Compound; Functional; Unrelaxed work of separation [J/m²]
monolayer PtSe2 on a Cd(0001) electrode; ML-r2SCAN+rVV10; 0.57
monolayer ZrS2 on an In(101) electrode; ML-r2SCAN+rVV10; 0.57
monolayer Sb2Te3 on Rh(100); ML-r2SCAN+rVV10; 3.07
monolayer MoSSe (S side down) on a ZrSiSe electrode; ML-r2SCAN+rVV10; 0.30